Estimates, from a fitted model

For each compound: ML-estimated heat of formation [eV/at.]; ML-estimated bulk modulus [GPa]; ML-estimated volume per atom [Å³]
Ge1 Ni2, -0.31, 178, 11.6
TeIrO5, -0.93, 142, 11.8
Ce2Lu3H3O6, -2.89, 117, 12.8
OBi3, -0.40, 53, 26
Mg7Os3, -0.03, 95, 17.9
C1 Cl1 P1 (Pmmn, orthorhombic), 0.28, 7.5, 25
HfFe, -0.29, 163, 15.7
Ba1 Cs1 H3, -0.48, 14.9, 25
Al4V8Ge3S23, -1.04, 72, 18.2
F1 Ga1 O4 Pt1 Si1, -2.19, 146, 11.2
Mn2HgI5, -0.63, 16.5, 36
Al1 Br1 Ca1 O4 Si1, -3.17, 95, 13.5
Cr1 Eu2 Ir2 O9, -2.14, 181, 12.1
Na10 Nd1 O14 V3, -2.41, 53, 13.9
Eu2 Mg2 O5, -3.24, 140, 12.4
Ni2Ir, 0.00, 249, 12.1